Machine-learning estimates, not calculations

Si2N2O in Cmc21, As on Si's site next to Ta on Si's site; ML-HSE06 (remark: shallow levels aren't counted); transition level above valence band (0/-1): 4.97 eV
α-Al2O3 in R-3c, Mg atom occupying an Al site next to a Co_i interstitial; ML-HSE06 (remark: shallow levels aren't counted); charge transition level (+1/0) below the conduction band minimum: 4.28 eV